Estimated by a model fitted to DFT

ML-estimated r²SCAN+rVV10 predicts that HfRu(110) [Pm-3m] on top of ScPO<sub>4</sub>(110) [I4<sub>1</sub>/amd] (remark: this method failed a lab check: work of separation) has a work of separation of 1.36 J m-2.
ML-estimated r²SCAN+rVV10 gives Ag<sub>2</sub>BaSnS<sub>4</sub>(001) [I222] on top of CsAu(110) [Pm-3m] a work of separation of 0.45 J m-2.
ML-estimated r²SCAN+rVV10 gives ZrN(100) [Fm-3m] on top of Al(100) [Fm-3m] a work of separation of 1.75 J m-2.
ML-estimated r²SCAN+rVV10 gives ThSe<sub>2</sub>(101) [Pnma] on top of Cu<sub>2</sub>CdSiTe<sub>4</sub>(110) [I-42m] a work of separation of 0.47 J m-2.
ML-estimated r²SCAN+rVV10 gives Ta(110) [Im-3m] on top of OsAl<sub>2</sub>(001) [I4/mmm] (remark: this method failed a lab check: work of separation) a work of separation of 3.78 J m-2.
ML-estimated r²SCAN+rVV10 predicts that Ni(111) on Sc-terminated ScB<sub>2</sub>(0001) (remark: this method has passed no lab check, and failed one on pairs that react) has a work of separation of 4.52 J m-2.
ML-estimated r²SCAN+rVV10 predicts that ZrGe<sub>2</sub>(010) [Cmcm] on top of LaGa<sub>2</sub>(0001) [P6/mmm] has a work of separation of 3.01 J m-2.
ML-estimated r²SCAN+rVV10 predicts that LaCuO<sub>3</sub>(01-12) [R-3c] on top of CoPt(100) [P4/mmm] has a work of separation of 3.95 J m-2.